Estimates for ideal, clean interfaces

* P-4m2 Ga2AsP(100) [zincblende (110)] on a P21/c LaTaO4(001) substrate: estimated r²SCAN+rVV10 W_sep 0.87 J m⁻²
* P-1 Mg2V2O7(001) on a C2/c PrNbO4(22-1) substrate: estimated r²SCAN+rVV10 W_sep 1.4 J m⁻²
* Pm-3m ScRh3(110) on a Pm-3m AuZn(110) substrate: estimated r²SCAN+rVV10 W_sep 3.7 J m⁻²
* P-62m TaN(11-20) on an Im-3m Mo(100) substrate: estimated r²SCAN+rVV10 W_sep 3.93 J m⁻²
* Pmn21 WTe2(001) on a P21/m TiS3(10-1) substrate: estimated r²SCAN+rVV10 (remark: this method failed a lab check: work of separation) W_sep 0.31 J m⁻²
* P63/mmc WSe2(0001) on a Fm-3m HoN(100) substrate: estimated r²SCAN+rVV10 W_sep 0.46 J m⁻²
* Pm-3m CoGa(110) on P2/c ZnWO4(010): estimated r²SCAN+rVV10 (remark: this method failed a lab check: work of separation) W_sep 0.79 J m⁻²
* Pnma LaRhO3(100) on a Fddd BaAu2P4(001) substrate: estimated r²SCAN+rVV10 W_sep 1.74 J m⁻²